{"compound": "cubic Pd13Te3 (100) contact on cubic GaSb (100)", "method": "ML-r2SCAN+rVV10 with HSE06 band edges", "remark": "this method failed a lab check", "n-type SBH [eV]": 0.5}
{"compound": "cubic Ir (110) contact on SrCrO4 (100) (I41/amd)", "method": "ML-r2SCAN+rVV10 with HSE06 band edges", "remark": "this method failed a lab check", "n-type SBH [eV]": 0.4}
{"compound": "fcc Au (100) contact on cubic GaP (110)", "method": "ML-r2SCAN+rVV10 with HSE06 band edges", "remark": "this method failed a lab check", "n-type SBH [eV]": 1.4}
{"compound": "trigonal Ag2F (01-11) contact on orthorhombic InS (101)", "method": "ML-r2SCAN+rVV10 with HSE06 band edges", "remark": "this method failed a lab check", "n-type SBH [eV]": 0.8}
{"compound": "orthorhombic NiSi (001) contact on monoclinic Ba2ZnO3 (001)", "method": "ML-r2SCAN+rVV10 with HSE06 band edges", "remark": "this method failed a lab check", "n-type SBH [eV]": 1.0}
{"compound": "hexagonal Hf5Si3 (0001) contact on monoclinic GeS2 (001)", "method": "ML-r2SCAN+rVV10 with HSE06 band edges", "remark": "this method failed a lab check", "n-type SBH [eV]": 1.5}
{"compound": "fcc Au (100) contact on tetragonal MnO2 (100), coincidence cell 2", "method": "ML-r2SCAN+rVV10 with HSE06 band edges", "remark": "this method failed a lab check", "n-type SBH [eV]": 0.3}
{"compound": "tetragonal WSi2 (101) contact on cubic CdTe (110)", "method": "ML-r2SCAN+rVV10 with HSE06 band edges", "remark": "this method failed a lab check", "n-type SBH [eV]": 0.0}
{"compound": "orthorhombic ZrTe5 (010) contact on orthorhombic Na2PtO2 (001)", "method": "ML-r2SCAN+rVV10 with HSE06 band edges", "remark": "this method failed a lab check", "n-type SBH [eV]": 2.4}
{"compound": "cubic Ti2C (110) contact on tetragonal ZnSnAs2 (110)", "method": "ML-r2SCAN+rVV10 with HSE06 band edges", "remark": "this method failed a lab check", "n-type SBH [eV]": 0.2}
{"compound": "P4/mmm MnAl(001) on P4mm BaTiO3(100)", "method": "ML-r2SCAN+rVV10 with HSE06 band edges", "remark": "this method failed a lab check", "n-type SBH [eV]": 0.2}
{"compound": "tetragonal PdHg (110) contact on orthorhombic Sb2S3 (100)", "method": "ML-r2SCAN+rVV10 with HSE06 band edges", "remark": "this method failed a lab check", "n-type SBH [eV]": 0.5}
{"compound": "Fm-3m Al(111) on I-42d MgSiAs2(100), fit 4", "method": "ML-r2SCAN+rVV10 with HSE06 band edges", "remark": "this method failed a lab check", "n-type SBH [eV]": 0.9}
{"compound": "rutile RuO2 (100) contact on cubic SrS (100)", "method": "ML-r2SCAN+rVV10 with HSE06 band edges", "remark": "this method failed a lab check", "n-type SBH [eV]": 2.4}
{"compound": "cubic YZn (110) contact on tetragonal CuAlS2 (101)", "method": "ML-r2SCAN+rVV10 with HSE06 band edges", "remark": "this method failed a lab check", "n-type SBH [eV]": 1.2}
{"compound": "orthorhombic Co2Si (100) contact on cubic PbSe (110)", "method": "ML-r2SCAN+rVV10 with HSE06 band edges", "remark": "this method failed a lab check", "n-type SBH [eV]": -0.2}
{"compound": "P4/mcc TaTe4(110) on R3m InSe(0001)", "method": "ML-r2SCAN+rVV10 with HSE06 band edges", "remark": "this method failed a lab check", "n-type SBH [eV]": -0.1}
{"compound": "cubic ZrIr3 (111) contact on orthorhombic SiSe2 (100)", "method": "ML-r2SCAN+rVV10 with HSE06 band edges", "remark": "this method failed a lab check", "n-type SBH [eV]": 1.0}
{"compound": "fcc Au (111) contact on half-Heusler LiAlSi (110)", "method": "ML-r2SCAN+rVV10 with HSE06 band edges", "remark": "this method failed a lab check", "n-type SBH [eV]": 0.2}
{"compound": "hexagonal Ti3Se4 (10-10) contact on rhombohedral NiBr2 (0001)", "method": "ML-r2SCAN+rVV10 with HSE06 band edges", "remark": "this method failed a lab check", "n-type SBH [eV]": 0.9}
{"compound": "tetragonal NbP (001) contact on cubic MnS (100)", "method": "ML-r2SCAN+rVV10 with HSE06 band edges", "remark": "this method failed a lab check", "n-type SBH [eV]": 1.2}
{"compound": "trigonal Ag2F (01-11) contact on cubic GaN (110)", "method": "ML-r2SCAN+rVV10 with HSE06 band edges", "remark": "this method failed a lab check", "n-type SBH [eV]": 1.5}
{"compound": "tetragonal NbP (103) contact on rhombohedral Sr2NI (0001)", "method": "ML-r2SCAN+rVV10 with HSE06 band edges", "remark": "this method failed a lab check", "n-type SBH [eV]": 1.2}
{"compound": "Fm-3m Al(100) on R-3m Ge4As2Te7(0001)", "method": "ML-r2SCAN+rVV10 with HSE06 band edges", "remark": "this method failed a lab check", "n-type SBH [eV]": 0.1}
{"compound": "anti-ThCr2Si2-type La2BiO2 (103) contact on tetragonal SnO2 (100)", "method": "ML-r2SCAN+rVV10 with HSE06 band edges", "remark": "this method failed a lab check", "n-type SBH [eV]": -0.5}
{"compound": "cubic Co2MnSi (111) contact on TiSi2-type RuAl2 (001)", "method": "ML-r2SCAN+rVV10 with HSE06 band edges", "remark": "this method failed a lab check", "n-type SBH [eV]": 0.7}
{"compound": "orthorhombic Nb2B3 (010) contact on cubic GaSb (110)", "method": "ML-r2SCAN+rVV10 with HSE06 band edges", "remark": "this method failed a lab check", "n-type SBH [eV]": 0.6}
{"compound": "Pm-3m NbO(110) on Fm-3m K2Te(110)", "method": "ML-r2SCAN+rVV10 with HSE06 band edges", "remark": "this method failed a lab check", "n-type SBH [eV]": 0.4}
{"compound": "monoclinic Hf2Te (100) contact on orthorhombic YCuS2 (101), coincidence cell 4", "method": "ML-r2SCAN+rVV10 with HSE06 band edges", "remark": "this method failed a lab check", "n-type SBH [eV]": 0.6}
{"compound": "hexagonal Zr (0001) contact on tetragonal Cs2HgO2 (110)", "method": "ML-r2SCAN+rVV10 with HSE06 band edges", "remark": "this method failed a lab check", "n-type SBH [eV]": 0.7}
{"compound": "Pm-3m ZrIr3(111) on I-42d CuBSe2(101), fit 3", "method": "ML-r2SCAN+rVV10 with HSE06 band edges", "remark": "this method failed a lab check", "n-type SBH [eV]": 1.6}
{"compound": "orthorhombic Pd3Te2 (110) contact on cubic MnO (100)", "method": "ML-r2SCAN+rVV10 with HSE06 band edges", "remark": "this method failed a lab check", "n-type SBH [eV]": 1.7}